Calculated results with some random noise added

At the approximate HSE06 level, a nearest-neighbor pair of a Si atom occupying a Hf site and substitutional Sc on the Hf sublattice in ferroelectric orthorhombic HfO2 shows a pair binding energy at total charge 0 of 0.14 eV.

According to approximate HSE06, the C-on-Si substitution with a vacancy left by a missing Si atom as its nearest neighbour in Si-I has a binding energy when E_F lies at mid-gap of 0.29 eV.